Mo3Si–AlN (000-1) interface / ML-r²SCAN with HSE06 band edges (remark: this method failed a lab check) / Ec − EF at the interface: 2.36 eV
NbB2 on CdSe(0001) / ML-r²SCAN with HSE06 band edges (remark: this method failed a lab check) / Ec − EF at the interface: -0.39 eV
LaZn–Ge (111) interface / ML-r²SCAN with HSE06 band edges (remark: this method failed a lab check) / Ec − EF at the interface: 0.43 eV
PtSn2–GaP (100) interface / ML-r²SCAN with HSE06 band edges (remark: this method failed a lab check) / Ec − EF at the interface: 1.35 eV
IrSn on GaN(10-10) / ML-r²SCAN with HSE06 band edges (remark: this method failed a lab check) / Ec − EF at the interface: 1.33 eV
NbCrN–6H-SiC (000-1) interface / ML-r²SCAN with HSE06 band edges (remark: this method failed a lab check) / Ec − EF at the interface: 1.28 eV
Nb–β-Ga2O3 (100) interface / ML-r²SCAN with HSE06 band edges (remark: this method failed a lab check) / Ec − EF at the interface: 0.23 eV
Mo2B–Si (100) interface, with segregated Mo / ML-r²SCAN with HSE06 band edges (remark: this method failed a lab check) / Ec − EF at the interface: 0.51 eV
ErAu–AlN (10-10) interface / ML-r²SCAN with HSE06 band edges (remark: this method failed a lab check; 4f levels left out) / Ec − EF at the interface: 2.54 eV
CoAl–β-Ga2O3 (001) interface / ML-r²SCAN with HSE06 band edges (remark: this method failed a lab check) / Ec − EF at the interface: -0.06 eV
ZrGa2–Si (110) interface, with segregated Te / ML-r²SCAN with HSE06 band edges (remark: this method failed a lab check) / Ec − EF at the interface: 0.21 eV
Os on SiGe(110) / ML-r²SCAN with HSE06 band edges (remark: this method failed a lab check) / Ec − EF at the interface: 0.57 eV
NbB2–AlGaN2 (0001) interface / ML-r²SCAN with HSE06 band edges (remark: this method failed a lab check) / Ec − EF at the interface: 2.62 eV
NiAs2–H-terminated diamond (111) interface / ML-r²SCAN with HSE06 band edges (remark: this method failed a lab check) / Ec − EF at the interface: 4.86 eV
PtSn2–AlN (10-10) interface / ML-r²SCAN with HSE06 band edges (remark: this method failed a lab check) / Ec − EF at the interface: 2.86 eV
GdB6–CdS (0001) interface / ML-r²SCAN with HSE06 band edges (remark: this method failed a lab check; 4f levels left out) / Ec − EF at the interface: -0.27 eV
Hf5Sn3–GaAs (110) interface / ML-r²SCAN with HSE06 band edges (remark: this method failed a lab check) / Ec − EF at the interface: 0.52 eV
Zr5Te4–Si (111) interface, with segregated Mg / ML-r²SCAN with HSE06 band edges (remark: this method failed a lab check) / Ec − EF at the interface: 0.41 eV
WP2 on AlSb(110) / ML-r²SCAN with HSE06 band edges (remark: this method failed a lab check) / Ec − EF at the interface: 0.90 eV
Pt2Si–3C-SiC (100) interface / ML-r²SCAN with HSE06 band edges (remark: this method failed a lab check) / Ec − EF at the interface: 0.56 eV
Zr2Si–ZnO (10-10) interface / ML-r²SCAN with HSE06 band edges (remark: this method failed a lab check) / Ec − EF at the interface: -0.21 eV
MnSi on H-terminated diamond(110) / ML-r²SCAN with HSE06 band edges (remark: this method failed a lab check) / Ec − EF at the interface: 4.91 eV
YGe–H-terminated diamond (110) interface / ML-r²SCAN with HSE06 band edges (remark: this method failed a lab check) / Ec − EF at the interface: 4.17 eV
VP4–AlAs (001) interface / ML-r²SCAN with HSE06 band edges (remark: this method failed a lab check) / Ec − EF at the interface: 0.97 eV
Ti5Si3 on GaN(0001) / ML-r²SCAN with HSE06 band edges (remark: this method failed a lab check) / Ec − EF at the interface: 0.25 eV
RhGe on Si(111), with segregated Pt / ML-r²SCAN with HSE06 band edges (remark: this method failed a lab check) / Ec − EF at the interface: 0.65 eV
Ir2P on c-BN(110) / ML-r²SCAN with HSE06 band edges (remark: this method failed a lab check) / Ec − EF at the interface: 3.15 eV
MgAu on AlGaN2(000-1) / ML-r²SCAN with HSE06 band edges (remark: this method failed a lab check) / Ec − EF at the interface: 2.10 eV
Ti3Cu4–AlGaN2 (0001) interface / ML-r²SCAN with HSE06 band edges (remark: this method failed a lab check) / Ec − EF at the interface: 1.19 eV
Zr3Si2–InGaAs2 (001) interface / ML-r²SCAN with HSE06 band edges (remark: this method failed a lab check) / Ec − EF at the interface: -0.08 eV
Zr2Ga–Si (100) interface, with segregated In / ML-r²SCAN with HSE06 band edges (remark: this method failed a lab check) / Ec − EF at the interface: 0.30 eV
Hf3Rh5–O-terminated diamond (111) interface / ML-r²SCAN with HSE06 band edges (remark: this method failed a lab check) / Ec − EF at the interface: 3.87 eV